# A fitted model's guesses for known or invented materials (not first-principles results)

| crystal | space group | method | imaginary part of the interband dielectric function at 5 eV |
|---|---|---|---|
| SrIrGa3 | I4mm, No. 107 | ML-r2SCAN | 6.00 |